Surrogate-model predictions

estimated HSE06 predicts that a N–Cr defect pair (N_i–Cr_i) in monoclinic HfO2 has a binding energy (positive if they attract) (Cr_i(+2) + N_i(-1) → Cr_i–N_i(+1)) of 1.66 eV. ML-HSE06 gives a vanadium interstitial defect adjacent to a C-site vacancy in 4H-SiC a binding energy (positive if they attract) (v_C(-1) + vanadium_i(0) → v_C–vanadium_i(-1)) of 4.09 eV. surrogate HSE06 predicts that a vanadium interstitial defect adjacent to a Li interstitial defect in Si has a binding energy (positive if they attract) (Li_i(+1) + vanadium_i(+1) → Li_i–vanadium_i(+2)) of -0.05 eV. ML-predicted HSE06 gives a Sr–La defect pair (Sr_Al–La_Al) in α-Al2O3 (space group No. 167) a binding energy (positive if they attract) (La_Al(+2) + Sr_Al(+1) → La_Al–Sr_Al(+3)) of 0.17 eV. ML-estimated HSE06 gives a Ca–As defect pair (Ca_Si–As_O) in low quartz (SiO2) a binding energy (positive if they attract) (As_O(0) + Ca_Si(-2) → As_O–Ca_Si(-2)) of 1.08 eV. ML-predicted HSE06 predicts that a Cl–Nb defect pair (Cl_i–Nb_Zr) in monoclinic ZrO2 (space group No. 14) has a binding energy (positive if they attract) (Nb_Zr(0) + Cl_i(-1) → Nb_Zr–Cl_i(-1)) of 0.37 eV. ML-predicted HSE06 gives Be on Zr's site next to Sc on Hf's site in HfZrO4 (space group Pc) (an ordered alloy) a binding energy (positive if they attract) (Be_Zr(-2) + Sc_Hf(-1) → Be_Zr–Sc_Hf(-3)) of -0.16 eV. estimated HSE06 predicts that a P–La defect pair (P_N–La_Ga) in GaN has a binding energy (positive if they attract) (La_Ga(0) + P_N(0) → La_Ga–P_N(0)) of -0.38 eV.